formula  space group  method  hole effective mass mh* [m0]
N14H18Cl4  P21/c  ML-r²SCAN+rVV10  7